| Formula | Symmetry | Case | Theory | Remark | Result |
|---|---|---|---|---|---|
| Mg4Pd15Zn | P4/mmm | - | ML-DFT (r2SCAN) | - | estimated band-gap energy 0.00 eV |
| Li2O2 (lithium peroxide) | C2/m | cadmium substitutional on oxygen | ML-hybrid DFT (HSE06) | further charges may be stable | charge-state transition level (0/-) referenced to the VBM 3.62 eV |
| Sn2Sc7N6(10-10) surface | P63/mmc | - | ML-BEEF-vdW, on RPBE's structures | - | O adsorption energy (BEEF-vdW) -1.63 eV |
| TaK2AsO6 | Fm-3m | oxygen vacancy, at the allowed chemical potentials that minimize its formation energy | ML-r2SCAN with HSE06 band edges | further charges may be stable | E_form (E_F at midgap) 0.98 eV |